Update: Zr0.9Ge0.1PbO3 ML-estimated refraction index is 2.45.